To the reader: each result here is what a machine-learned model estimates the named functional would give, not a calculation or measurement. Some random noise has been added.

In ML-HSE06, the pair stabilization energy (energy saved by combining two neutral defects into a neutral complex) associated with F on the O sublattice paired with the Ni interstitial at nearest-neighbour distance in rutile TiO2 is 0.1 eV.
If you need the segregation energy (dopant energy at the best interface site minus that inside the semiconductor) for Cl at an interstitial site in the interfacial region of Zr2Ni/SiGe(001) (remark: an idealized interface), ML-r2SCAN gives -3.7 eV.
When the Bi(0001)-on-SiO2(110) (rutile structure) interface carrying 7.1 atoms/nm² of H (remark: this method failed a lab check: a work of adhesion's change between two substrates) is treated with ML-r2SCAN+rVV10, the work of separation is 0.3 J/m².
Based on ML-HSE06, the defect-pair binding energy for Na at an interstitial site adjacent to a substitutional S atom in Si (Fd-3m) (remark: all defects neutral) is estimated at 0.9 eV.
The binding energy that ML-HSE06 assigns to substitutional Fe on the In site next to the vanadium-on-In substitution in InP (F-43m) (remark: all defects neutral) is 0.39 eV.
Q: What is the ML-r2SCAN segregation energy per atom (most stable interface position minus a position inside the semiconductor) for an extra Ni atom between lattice sites located at the Si(110)/Zn (hcp) boundary (remark: an idealized interface)? A: -0.87 eV.
Applied to a single Na atom replacing Sr adjacent to an interstitial B atom in tetragonal SrTiO3, ML-HSE06 gives the pairing energy (isolated neutral defects minus neutral pair, positive if bound) as 4.3 eV.
Property: pair binding energy; system: In at a site normally held by Ge in the first coordination shell of In occupying one Ge site in SiGe (remark: all defects neutral); ML-HSE06 value: 0.3 eV.
For the S_i defect placed at the GdSi2-on-Si(001) interface (remark: an idealized interface), the segregation energy per dopant atom at the ML-r2SCAN level of theory is -4.77 eV.
What does ML-r2SCAN give for the best-site segregation energy (interface minus semiconductor interior) of substitutional Ga at the interface that SiGe(001) forms with Hf2Ga (remark: an idealized interface)? -0.37 eV.
